ML-r2SCAN+rVV10 gives Y₆Ir₂AsTe₃ [#12] an ε_2^inter(1.5 eV) of 4.09.

ML-r2SCAN meta-GGA predicts that MgSc₂Rh₄Sn [#166] has an ε_2^inter(1.5 eV) of 23.2.

ML-r2SCAN meta-GGA predicts that TiPdP [#62] has an ε_2^inter(1.5 eV) of 24.8.

ML-r2SCAN meta-GGA gives MgIrNiBa₂ [#129] an ε_2^inter(1.5 eV) of 15.1.